At the ML-r²SCAN+rVV10 shifted to the HSE06 gap level, AgAuCl6 in C2/c shows a zero-frequency electronic birefringence Δn(0) of 0.4.
According to ML-r2SCAN, Ba2Ga7AgSn4 in C2/c has an average volume per atom of 25 A^3/atom.
According to ML-r2SCAN, Hf3Mn2Cr2Ga9 in Pnma has a volume-normalized absorption cross section of a small nanosphere in water (400–700 nm) of 12 μm²/μm³.
At the ML-PBEsol level, Mg2FeB2 in P4/mbm shows a DOS(EF) of 0.45 per eV per atom.
At the ML-r²SCAN+rVV10 level, the face-centered cubic Pt (110)/orthorhombic Bi2GeO5 (110) interface, coincidence cell 2 shows a shortest nearest-neighbour distance across the interface of 2.0 angstrom.
At the ML-r²SCAN+rVV10 level, amorphous P57N22Si10O11 at 2.273 g/cm³ (remark: a learned potential made the glass; the potential biases the coordination) shows a mean coordination of 3.
At the ML-r²SCAN shifted to the HSE06 gap level, ZnCr2Cu2H2O10 in P2_12_12_1 shows a refractive-index anisotropy at 589 nm of 0.09.
According to ML-r2SCAN, Be3As2Se4S4 in P-4n2 has an estimated hydrostatic deformation potential of the lowest direct gap (dE/d ln V) of 1.8 eV.